Estimates from a network trained on simulations

With ML-r²SCAN+rVV10, we obtain for P63mc CdS(0001)A on Pa-3 PdSb2(111) (remark: this method failed a lab check) a work of separation of 1.29 J/m². With ML-r²SCAN+rVV10, we obtain for tetragonal NbP(001) on top of tetragonal Bi<sub>2</sub>O<sub>2</sub>Te(101), coincidence cell 3 (remark: this method failed a lab check) a work of separation of 2.74 J/m².